Surrogate-model predictions

Within ML-estimated r2SCAN, mobile interstitial Co in the 0 charge state in 3C-SiC is found to have a kinetic barrier to long-range diffusion of 1.84 eV.
Substitutional La on the Hf site immediately neighbouring Ca at a site normally held by Hf in HfO2 [Pca21] was studied in ML-predicted HSE06 (remark: shallow levels aren't counted), where its (-1/-3) level measured from the valence band maximum equals 1.49 eV.
Within ML-estimated HSE06, a nearest-neighbor pair of an extra, interstitial F atom and an extra, interstitial Cu atom in c-Si is found to have a complex binding energy with E_F at the conduction band's bottom of 0.75 eV.
Within ML-estimated HSE06, a complex of Cd in place of one Si atom and substitutional P on the Si sublattice in alpha-quartz SiO2 (remark: shallow levels aren't counted) is found to have a position of the 0/-1 level above the VBM of 2.04 eV.
A complex of the V_N defect and the V_N defect at nearest-neighbour separation in wurtzite GaN was studied in ML-HSE06, where its neutral binding energy equals 1.07 eV.
A Mo_Al substitution next to substitutional yttrium on the aluminum sublattice in α-Al2O3 was studied in ML-HSE06 (remark: shallow levels aren't counted), where its transition level below conduction band (-1/-2) equals 0.67 eV.
Al occupying one Zr site and a single Li interstitial on neighbouring sites in HfZrO4 [Pc] (an ordered alloy) was studied in surrogate HSE06, where its binding energy for Al_Zr(0) + Li_i(+1) → Al_Zr–Li_i(+1) equals 0.56 eV.
Within ML-predicted HSE06, the Sb-on-Ga substitution as a nearest neighbour of one Hf atom in place of a host Ga atom in beta-Ga2O3 [C2/m] (remark: shallow levels aren't counted) is found to have a ε(+3/+1) referenced to the valence band edge of 2.97 eV.